ML estimates for real and hypothetical materials:

crystal & symmetry & case & functional & remark & result \\
\hline
R3m GeTe(11-20) on Ia-3 Sc2O3(110) & - & - & ML-r²SCAN+rVV10 & this method failed a lab check & work of separation 0.68 J m⁻² \\
Ti (titanium) & P6$_3$/mmc & Ge in dilute solid solution & ML-r²SCAN & - & heat of solution with respect to the pure elemental solute -1.35 eV \\
Se$_7$H$_5$N$_4$Tl & C2/c & - & ML-r²SCAN+rVV10 & - & estimated VBM–CBM gap 1.54 eV \\
La$_4$Zr$_3$O$_{12}$ & R$\bar{3}$ & - & ML-HSE06 & without LO-TO splitting & highest-frequency Γ mode without LO–TO splitting 715 1/cm \\
bilayer BiPS3 & - & - & ML-r²SCAN+rVV10 & this method failed a lab check & work of separation 0.249 J m⁻² \\
a-Si$_{0.66}$P$_{0.14}$Y$_{0.13}$Nb$_{0.07}$O$_{2.04}$ & - & - & ML-r²SCAN+rVV10 & a learned potential made the glass & formation energy per atom -2.97 eV atom⁻¹ \\
NaAl7ON7H & C2/m & - & ML-HSE06 & - & estimated VBM–CBM gap 4.85 eV \\
Ga$_5$P$_3$Se$_2$S & Pmm2 & at 300 K & ML-r²SCAN & - & k$_L$ (no isotope scattering) 16.9 W m-1 K-1 \\
Hf$_4$Cr$_2$FeBe$_6$ & R$\bar{3}$m & - & ML-r²SCAN & - & G 80 GPa \\
CaMg2Te3 & Pnnm & - & ML-r²SCAN & - & electronic dielectric permittivity ε$_{el}$ (r2SCAN meta-GGA) 6.34 \\
orthorhombic potassium cuprate(III) (010) covered by cubic Nb$_3$Pt(100) & - & - & ML-r²SCAN+rVV10 with HSE06 band edges & this method failed a lab check & barrier height Φ$_{Bn}$ 0.40 eV \\
Ni$_{12}$CuSb$_3$ & P4/mmm & - & ML-r²SCAN & - & G 82 GPa \\
monoclinic SrBiO$_3$ & - & $\mathrm{H_{i}}$ defect & an ML model of the study of a defect (r²SCAN, against HSE06's band edges) & further charges may be stable & ΔE$_f$ of the defect at midgap under optimal growth conditions for its formation 0.69 eV \\
NaCu$_3$MnTeO$_6$ & C2 & - & ML-r²SCAN+U & - & G 38.0 GPa \\
GaPd$_{2}$Pr & Pnma & Pd–Ga exchange defect, charge: 0 & ML-r²SCAN & - & ΔE for site exchange of a nearby atom pair 1.01 eV \\
iron(110) coating on barium oxide (110) & - & - & ML-r²SCAN+rVV10 with HSE06 band edges & - & barrier height Φ$_{Bn}$ 0.14 eV \\